Machine-learning estimates for possibly hypothetical materials

When amorphous iron-gallium (90 at.% Fe and 10 at.% Ga) is calculated with ML-r²SCAN (remark: a learned potential made the glass), the density is 7.6 g/cm^3.
When the GaP/Ga0.8125Al0.1875As heterojunction, strained to Ge (110) is calculated with ML-HSE06+SOC (remark: this method failed a lab check), the barrier height for holes going from GaP to Al0.1875Ga0.8125As is -0.2 eV.
When Pr and Mo on each other's sites in orthorhombic Pr2Mo2O9 (#60) (charge: 0) is calculated with ML-r²SCAN, the site-exchange energy for two neighboring atoms is 4.6 eV.
When TiB2 in contact with Cd2SeTe (001) is calculated with ML-r²SCAN, the specific interface energy γi is 2.0 J/m2.